# Properties predicted by machine learning for materials that may not exist (not first-principles results)

Compound & Symmetry & Method & Remark & Result \\
\hline
MgS0.1875Se0.8125/In0.875Al0.125As0.6875P0.3125 on InP(001) & - & ML-HSE06 + spin-orbit coupling & this method failed a lab check & electron barrier from the first layer into the second -0.9 eV \\
potassium zinc indium fluoride K$_{3}$Zn$_{4}$InF$_{12}$ & Pm & ML-r²SCAN+rVV10 & - & shear modulus 33 GPa \\
Y$_{7}$Cu(O$_{2}$)$_{8}$(111) slab & P$\bar{1}$ & ML-r²SCAN & - & surface energy 0.8 J/m2 \\
HfY3B8 & P6/mmm & ML-r²SCAN, quasi-harmonic to first order & - & mean linear thermal expansion at 300 K by r2SCAN 6 10⁻⁶/K \\